According to ML-r2SCAN meta-GGA, Ca5Sn2P6 [Pbam] has a maximum phonon gap width Δω_max of 5 cm^-1. At the ML-r2SCAN+U+rVV10 level, FeNi2Se4O13F5 [Cmmm] shows a maximum phonon gap width Δω_max of 153 cm^-1. According to ML-r2SCAN meta-GGA, Ba2BiSbO6 [C2/m] has a maximum phonon gap width Δω_max of 45 cm^-1. According to ML-r2SCAN+U, Cd4SF6 [P4_2/nmc] has a maximum phonon gap width Δω_max of 9 cm^-1. According to ML-r2SCAN meta-GGA, Ba2InO3F [P4/nmm] has a maximum phonon gap width Δω_max of 12 cm^-1. According to ML-r2SCAN+rVV10, Sn3Ge8C2F26 [Immm] has a maximum phonon gap width Δω_max of 220 cm^-1. At the ML-r2SCAN meta-GGA level, CuYTeS [Cc] shows a maximum phonon gap width Δω_max of 28 cm^-1. According to ML-r2SCAN+rVV10, SiP [C2/m] has a maximum phonon gap width Δω_max of 34 cm^-1.